Estimates for ideal, clean interfaces

1. PdCoO<sub>2</sub>(0001) (R-3m) with a TmAu(100) (Pm-3m) overlayer: ML-estimated r2SCAN+rVV10 work of separation 5.49 J/m²
2. Co<sub>2</sub>FeAl(100) (Fm-3m) with a ZrSiSe(001) (P4/nmm) overlayer: ML-estimated r2SCAN+rVV10 work of separation 1.79 J/m²
3. NbB<sub>2</sub>(0001) (P6/mmm) with a Pd<sub>3</sub>Sn(111) (Pm-3m) overlayer: ML-estimated r2SCAN+rVV10 work of separation 4.22 J/m²
4. I41md NbAs(001) on P2/c ScNbO4(110): ML-estimated r2SCAN+rVV10 (remark: this method failed a lab check: work of separation) work of separation 1.62 J/m²
5. Zn(0001) (P6<sub>3</sub>/mmc) with a Zr<sub>3</sub>O(10-11) (R-3c) overlayer: ML-estimated r2SCAN+rVV10 work of separation 2.66 J/m²
6. Pnma Pt2Ge3(100) on R-3m KErS2(0001): ML-estimated r2SCAN+rVV10 (remark: this method failed a lab check: work of separation) work of separation 0.41 J/m²
7. Pt<sub>2</sub>Si(101) (I4/mmm) with a Ti<sub>9</sub>Se<sub>2</sub>(010) (Pbam) overlayer: ML-estimated r2SCAN+rVV10 work of separation 2.52 J/m²
8. Ir<sub>2</sub>Si(010) (Pnma) with a VRh<sub>3</sub>(100) (Pm-3m) overlayer: ML-estimated r2SCAN+rVV10 work of separation 5.84 J/m²
9. I41/amd YSi2(001) on Cmcm CrB(010): ML-estimated r2SCAN+rVV10 work of separation 5.2 J/m²
10. WC(10-11) (P-6m2) with a NiSb(10-10) (P6<sub>3</sub>/mmc) overlayer: ML-estimated r2SCAN+rVV10 work of separation 2.48 J/m²
11. RbSmSe<sub>2</sub>(0001) (R-3m) with a ZnS(10-10) (P6<sub>3</sub>mc) overlayer: ML-estimated r2SCAN+rVV10 work of separation 0.26 J/m²
12. SnF<sub>3</sub>(111) (Fm-3m) with a Na<sub>2</sub>Se(111) (Fm-3m) overlayer: ML-estimated r2SCAN+rVV10 work of separation 0.7 J/m²
13. Pd<sub>2</sub>B(110) (Pnnm) with a Rh(111) (Fm-3m) overlayer: ML-estimated r2SCAN+rVV10 work of separation 3.44 J/m²
14. Zn(0001)/SrO(110) (rock salt type) stack: ML-estimated r2SCAN+rVV10 (remark: this method failed a lab check: a work of adhesion's change between two substrates) work of separation 1.23 J/m²
15. Nb(110) (Im-3m) with a Ti<sub>2</sub>O(0001) (P-3m1) overlayer: ML-estimated r2SCAN+rVV10 work of separation 4.44 J/m²
16. Ag<sub>2</sub>BaGeS<sub>4</sub>(100) (I-42m) with a Ti<sub>2</sub>O(0001) (P-3m1) overlayer: ML-estimated r2SCAN+rVV10 (remark: this method failed a lab check: work of separation) work of separation 2.87 J/m²
17. Cu(111)/HfO<sub>2</sub>(001) (baddeleyite structure) stack: ML-estimated r2SCAN+rVV10 (remark: this method failed a lab check: a work of adhesion's change between two substrates) work of separation 1.07 J/m²
18. CaAg(111) (Cmcm) with a TiGa<sub>3</sub>(101) (I4/mmm) overlayer: ML-estimated r2SCAN+rVV10 work of separation 1.91 J/m²
19. V<sub>2</sub>MoO<sub>8</sub>(010) (Cmm2) with a Ru<sub>5</sub>Si<sub>3</sub>(110) (Pbam) overlayer: ML-estimated r2SCAN+rVV10 (remark: this method failed a lab check: work of separation) work of separation 2.36 J/m²
20. MgB<sub>4</sub>(100) (Pnma) with a Cs<sub>2</sub>HgO<sub>2</sub>(101) (I4/mmm) overlayer: ML-estimated r2SCAN+rVV10 work of separation 1.25 J/m²
21. P21/m In6S7(100) on I4/mmm Dy2O2Te(103): ML-estimated r2SCAN+rVV10 work of separation 0.93 J/m²
22. TiRu(100) (Pm-3m) with a ZrIr<sub>3</sub>(100) (Pm-3m) overlayer: ML-estimated r2SCAN+rVV10 work of separation 6.16 J/m²
23. Pnma PdGe(111) on I4/mmm Ba2ZrS4(001): ML-estimated r2SCAN+rVV10 (remark: this method failed a lab check: work of separation) work of separation 0.96 J/m²
24. OsSb<sub>2</sub>(110) (Pnnm) with a NaMgAs(001) (P4/nmm) overlayer: ML-estimated r2SCAN+rVV10 work of separation 0.65 J/m²